Machine-learning estimates, not calculations

Q: What does surrogate HSE06 give for Fe occupying one Hf site next to one Ti atom in place of a host Hf atom in hafnon, HfSiO4 (remark: shallow levels aren't counted)?
A: The ε(+2/+1) − E_V is 0.16 eV.